Surrogate-model predictions

[ML-estimated HSE06] 4H-SiC, Re on Si's site next to S on C's site (remark: shallow levels aren't counted): transition level above valence band (+1/0) = 2.06 eV